Calculated results with some random noise added

## hafnium oxide (Pca21, orthorhombic), (Al(Hf) + F(O)) complex
approximate DFT-HSE06 results
Eb for (Al(Hf)-F(O))⁰ formed from Al(Hf)⁻ + F(O)⁺ (positive means attraction): 0.83 eV